Estimates from a network trained on simulations (not first-principles results):

Task: estimate the ML-r2SCAN+rVV10 result for FrNbTe<sub>3</sub> (P6<sub>3</sub>mc, hexagonal).
Answer: reflection dip wavelength λ<sub>dip</sub> 541 nm

Q: What does ML-r²SCAN give for RbGaP<sub>2</sub> (P2<sub>1</sub>, monoclinic)?
A: The electron polaron coupling constant α is 1.23.

Q: What does ML-r²SCAN give for Sr<sub>3</sub>Ac<sub>2</sub>NbAl<sub>3</sub>Ge<sub>2</sub>O<sub>18</sub> (P321, trigonal)?
A: The maximum g<sub>33</sub> over all directions is 29 mV m/N.

Q: What does ML-r2SCAN+rVV10 give for Ca<sub>2</sub>MnTe<sub>3</sub> (Cmcm, orthorhombic)?
A: The valence-band separation E<sub>v1</sub> − E<sub>v2</sub> within the VBM spin channel is 0.007 eV.